Estimates for ideal, clean interfaces

formula  theory  remark  work of separation [J/m²]
GaSb(100) with an YH2(111) overlayer  ML-r²SCAN+rVV10  this method failed a lab check: work of separation  1.25
NbGe2(10-11) with an Ir(110) overlayer  ML-r²SCAN+rVV10  -  4.61
CaMoO4(101) with a NdMg2(111) overlayer  ML-r²SCAN+rVV10  this method failed a lab check: work of separation  1.33
ZrS2(0001) with a Zr3AlN(021) overlayer  ML-r²SCAN+rVV10  this method failed a lab check: work of separation  1.94
Nd2O2S(0001) with a NiMnSb(100) overlayer  ML-r²SCAN+rVV10  this method failed a lab check: work of separation  1.51
Fm-3m Cu(111) on Pm-3m Pd3Sn(100)  ML-r²SCAN+rVV10  -  3.49
P-3m1 PtSe2(0001) on Pnma Ni2Si(001)  ML-r²SCAN+rVV10  -  1.3
SnO2(101) with a BaSiO3(001) overlayer  ML-r²SCAN+rVV10  -  1.6